Calculated results with some random noise added

At the approximate HSE06 level, a complex of substitutional boron and substitutional selenium in c-Si shows an E_bind (EF at the CBM, energy released on pairing) of 0.25 eV.
At the approximate HSE06 level, a vacancy of O next to a vacancy of O in α-quartz SiO2 (P3221) shows an E_bind (Vac_O^- + Vac_O^0 ⇌ (Vac_O-Vac_O)^-, energy released on pairing) of 0.53 eV.
At the approximate HSE06 level, Al on Zr's site next to C on O's site in HfZrO4 (Pc) (an ordered alloy) shows an E_bind (neutral defects, energy released on pairing) of 3.65 eV.
At the approximate HSE06 level, a complex of substitutional magnesium on the silicon site and substitutional scandium on the silicon site in 4H-SiC shows an E_bind (EF at the CBM, energy released on pairing) of -0.81 eV.
At the approximate HSE06 level, Sn on In's site next to Zn on In's site in zinc-blende InP (F-43m) shows an E_bind (neutral defects, energy released on pairing) of 1.84 eV.
According to approximate HSE06, a complex of substitutional scandium on the hafnium site and an interstitial copper atom in monoclinic HfO2 has an E_bind (neutral defects, energy released on pairing) of 4.53 eV.
According to approximate HSE06, a complex of substitutional nitrogen on the oxygen site and substitutional tin on the gallium site in β-Ga2O3 has an E_bind (N_O^0 + Sn_Ga^+ ⇌ (N_O-Sn_Ga)^+, energy released on pairing) of -0.16 eV.
According to approximate HSE06, a complex of a gallium-on-arsenic antisite and substitutional indium on the gallium site in cubic GaAs has an E_bind (Ga_As^+ + In_Ga^0 ⇌ (Ga_As-In_Ga)^+, energy released on pairing) of 0.06 eV.
At the approximate HSE06 level, a complex of substitutional aluminum on the zinc site and an interstitial hydrogen atom in sphalerite ZnTe shows an E_bind (Al_Zn^+ + H_i^- ⇌ (Al_Zn-H_i)^0, energy released on pairing) of 1.42 eV.
At the approximate HSE06 level, a complex of substitutional scandium on the zirconium site and an interstitial fluorine atom in monoclinic ZrO2 (remark: Sc_Zr–F_i(0) can rearrange into a lower defect; the host may rearrange around Sc_Zr–F_i(0); Sc_Zr–F_i can rearrange into a lower defect; the host may rearrange around F_i(0); F_i can rearrange into a lower defect) shows an E_bind (neutral defects, energy released on pairing) of 1.17 eV.
According to approximate HSE06, a complex of substitutional carbon on the nitrogen site and substitutional oxygen on the nitrogen site in wurtzite GaN (P6_3mc) has an E_bind (C_N^- + O_N^+ ⇌ (C_N-O_N)^0, energy released on pairing) of 0.78 eV.
At the approximate HSE06 level, a complex of substitutional carbon on the nitrogen site and substitutional oxygen on the nitrogen site in β-Si3N4 shows an E_bind (EF at the VBM, energy released on pairing) of -0.6 eV.
At the approximate HSE06 level, C on S's site next to Mo on W's site in 2H-WS2 (P63/mmc) shows an E_bind (C_S^0 + Mo_W^0 ⇌ (C_S-Mo_W)^0, energy released on pairing) of -0.25 eV.
At the approximate HSE06 level, O on P's site next to Te on P's site in zinc-blende GaP (F-43m) shows an E_bind (EF at the VBM, energy released on pairing) of -0.29 eV.
According to approximate HSE06, B on C's site next to Mg on C's site in C (Fd-3m) has an E_bind (EF at midgap, energy released on pairing) of 0.12 eV.
According to approximate HSE06, Hf on Y's site next to N on O's site in cubic Y2O3 (Ia-3) has an E_bind (Hf_Y^+ + N_O^- ⇌ (Hf_Y-N_O)^0, energy released on pairing) of 1.02 eV.
According to approximate HSE06, B on N's site next to Mg on B's site in h-BN (P63/mmc) has an E_bind (B_N^0 + Mg_B^0 ⇌ (B_N-Mg_B)^0, energy released on pairing) of 3.65 eV.
According to approximate HSE06, C on S's site next to Ta on Mo's site in 2H-MoS2 (P63/mmc) has an E_bind (C_S^0 + Ta_Mo^- ⇌ (C_S-Ta_Mo)^-, energy released on pairing) of -0.34 eV.
At the approximate HSE06 level, a complex of substitutional titanium on the hafnium site and an oxygen vacancy defect in hafnon (HfSiO4) (remark: some electrons of Ti_Hf–v_O(-3) may be the host's own; some electrons of v_O(-3) may be the host's own) shows an E_bind (EF at the CBM, energy released on pairing) of -1.3 eV.
According to approximate HSE06, a complex of a selenium vacancy defect and an interstitial hydrogen atom in 2H-WSe2 has an E_bind (neutral defects, energy released on pairing) of 2.08 eV.
At the approximate HSE06 level, a complex of substitutional boron on the aluminum site and substitutional oxygen on the nitrogen site in w-AlN shows an E_bind (B_Al^0 + O_N^0 ⇌ (B_Al-O_N)^0, energy released on pairing) of 1.16 eV.
At the approximate HSE06 level, a complex of an oxygen self-interstitial and an oxygen self-interstitial in bixbyite In2O3 shows an E_bind (O_i^2- + O_i^0 ⇌ (O_i-O_i)^2-, energy released on pairing) of 0.54 eV.
According to approximate HSE06, a complex of substitutional fluorine on the oxygen site and an oxygen vacancy defect in rutile GeO2 (P4_2/mnm) has an E_bind (F_O^+ + Vac_O^2+ ⇌ (F_O-Vac_O)^3+, energy released on pairing) of -0.43 eV.
At the approximate HSE06 level, a complex of substitutional aluminum on the gallium site and substitutional magnesium on the zinc site in indium gallium zinc oxide (InGaZnO4) (P2/m) (chemically ordered alloy) shows an E_bind (EF at the VBM, energy released on pairing) of -0.12 eV.